ML estimates for known or invented materials (not simulated directly):

[ML-r2SCANh] Ge2Si4As (P-3m1): electronic dielectric constant = 10.8
[ML-r2SCAN+rVV10] Rb6Ba2CaGe3Te12 (P21): electron effective mass m* = 0.86 m_0
[ML-r2SCAN+D3] a-Ge13Sb10Se35S42 (at.%) (remark: a learned potential made the glass): energy of formation = -0.10 eV per atom
[ML-r2SCAN with HSE06's shift] a-Ti0.81Si0.19O1.71N0.19 (remark: a learned potential made the glass; this method failed a lab check): estimated E_Tauc = 3.72 eV
[ML-r2SCAN+rVV10] trigonal Ba5Sm2S2Se6 (P-3m1): enthalpy of formation = -2.39 eV per atom
[ML-HSEsol] triclinic La2Ta2(TeO4)(PO4)4(SeO4) (P1): estimated bandgap energy = 4.31 eV
[ML-r²SCAN] Tb3CuSnS7 (P63): hole mass = 1.28 m_0
[ML-r2SCAN+rVV10] CaCdSe2 (Pmn21): hole mass = 1.07 m_0
[ML-r²SCAN] hexagonal ScV3B8 (P6/mmm): elastic shear modulus = 243 GPa
[ML-r²SCAN] hexagonal V (P63/mmc), Sn at infinite dilution: impurity solution energy relative to its pure element = -0.45 eV
[ML-r2SCAN+rVV10 with HSE06 band edges] tetragonal TiAl3(001)/cubic HfPdSn(110) (remark: this method failed a lab check): n-type barrier height = 0.19 eV
[ML-HSE06+SOC] junction between InP and Al0.625Ga0.375As0.25Sb0.75 on GaSb(110) (remark: this method failed a lab check): CBO (Al0.625Ga0.375As0.25Sb0.75 relative to InP) = 0.99 eV